NbRh6P5 (space group Immm) | ML-r2SCAN | reflectance at a wavelength of 450 nm: 50 %
In0.5625Al0.4375P/In0.125Al0.8125Ga0.0625P heterostructure (substrate: GaAs(001)) | ML-HSE06 with spin–orbit coupling | estimated band gap of the second layer: 1.9 eV
Ca2Rh4CuSb3 (space group P-4m2) | ML-r2SCAN | lowest bulk plasmon energy: 14 eV
Cu2Al2TeS3 (space group C2), S on Te's site, in the growth that favours it most | ML-r²SCAN with HSE06 band edges (remark: further charges may be stable) | ΔEf(q = -1) with the Fermi energy at the VBM: 2.8 eV